# Neural-network predictions

Within ML-HSE06 + spin-orbit coupling, GaP/In0.0625Ga0.9375As on GaP(001) (remark: this method failed a lab check) is found to have an electron barrier from the first layer into the second of -0.16 eV.
the interface of AlₓGa₁₋ₓAs (x = 0.125) with GaAs₁₋ₓPₓ (x = 0.125) grown on GaAs(001) was studied in ML-HSE06 + spin-orbit coupling (remark: this method failed a lab check), where its electron barrier from the first layer into the second equals -0.01 eV.
Within ML-HSE06 + spin-orbit coupling, the interface of Ge with InₓAl₁₋ₓP (x = 0.3125) grown on In₀.₅₆₂₅Ga₀.₄₃₇₅P(001) (remark: this method failed a lab check) is found to have an electron barrier from the first layer into the second of 0.00 eV.
the interface of In₀.₆₈₇₅Al₀.₃₁₂₅As₀.₅₆₂₅P₀.₄₃₇₅ with In₀.₅₆₂₅Al₀.₄₃₇₅As₀.₁₂₅P₀.₈₇₅ grown on InP(001) was studied in ML-HSE06 + spin-orbit coupling (remark: this method failed a lab check), where its electron barrier from the first layer into the second equals 0.30 eV.
Within ML-HSE06 + spin-orbit coupling, In0.4375Ga0.5625As/In0.3125Al0.6875As0.5P0.5 on Cd0.125Mg0.875Se(110) (remark: this method failed a lab check) is found to have an electron barrier from the first layer into the second of 0.72 eV.
the interface of MgSe with Al₀.₁₂₅Ga₀.₈₇₅As₀.₆₂₅Sb₀.₃₇₅ grown on GaAs(001) was studied in ML-HSE06 + spin-orbit coupling (remark: this method failed a lab check), where its electron barrier from the first layer into the second equals -0.14 eV.
the interface of GaSb with In₀.₀₆₂₅Al₀.₉₃₇₅As₀.₁₂₅Sb₀.₈₇₅ grown on ZnTe(110) was studied in ML-HSE06 + spin-orbit coupling (remark: this method failed a lab check), where its electron barrier from the first layer into the second equals 0.29 eV.
Within ML-HSE06 + spin-orbit coupling, the interface of In₀.₅Al₀.₁₈₇₅Ga₀.₃₁₂₅As with Ge grown on GaSb(001) (remark: this method failed a lab check) is found to have an electron barrier from the first layer into the second of -0.16 eV.
Within ML-HSE06 + spin-orbit coupling, Cd0.75Mg0.25Te/InSb on In0.1875Al0.8125Sb(001) (remark: this method failed a lab check) is found to have an electron barrier from the first layer into the second of -0.53 eV.
the interface of GaAs₁₋ₓSbₓ (x = 0.625) with InₓAl₁₋ₓAs (x = 0.3125) grown on InP(001) was studied in ML-HSE06 + spin-orbit coupling (remark: this method failed a lab check), where its electron barrier from the first layer into the second equals 0.23 eV.
Within ML-HSE06 + spin-orbit coupling, the interface of AlₓGa₁₋ₓN (x = 0.25) with In₀.₁₂₅Al₀.₃₁₂₅Ga₀.₅₆₂₅N grown on In₀.₀₆₂₅Al₀.₉₃₇₅N(0001) (remark: this method failed a lab check) is found to have an electron barrier from the first layer into the second of -0.35 eV.
the interface of AlAs₀.₃₇₅P₀.₃₇₅Sb₀.₂₅ with AlAs₁₋ₓSbₓ (x = 0.375) grown on InAs₀.₃₁₂₅P₀.₆₈₇₅(001) was studied in ML-HSE06 + spin-orbit coupling (remark: this method failed a lab check), where its electron barrier from the first layer into the second equals 0.31 eV.
the interface of In₀.₃₇₅Al₀.₁₂₅Ga₀.₅As₀.₉₃₇₅Sb₀.₀₆₂₅ with InₓGa₁₋ₓAs (x = 0.1875) grown on AlP₀.₇₅Sb₀.₂₅(001) was studied in ML-HSE06 + spin-orbit coupling (remark: this method failed a lab check), where its electron barrier from the first layer into the second equals -0.01 eV.
the interface of AlₓGa₁₋ₓSb (x = 0.5) with Hg₀.₂₅Cd₀.₆₂₅Mg₀.₁₂₅Se₀.₆₂₅Te₀.₃₇₅ grown on In₀.₈₁₂₅Al₀.₁₈₇₅As(001) was studied in ML-HSE06 + spin-orbit coupling (remark: this method failed a lab check), where its electron barrier from the first layer into the second equals -1.06 eV.
the interface of InAs with Al₀.₀₆₂₅Ga₀.₉₃₇₅P₀.₈₇₅Sb₀.₁₂₅ grown on GaAs(001) was studied in ML-HSE06 + spin-orbit coupling (remark: this method failed a lab check), where its electron barrier from the first layer into the second equals 0.75 eV.
the interface of MgS₁₋ₓTeₓ (x = 0.125) with Zn₀.₇₅Mg₀.₂₅S₀.₅Se₀.₅ grown on GaAs(001) was studied in ML-HSE06 + spin-orbit coupling (remark: this method failed a lab check), where its electron barrier from the first layer into the second equals -0.39 eV.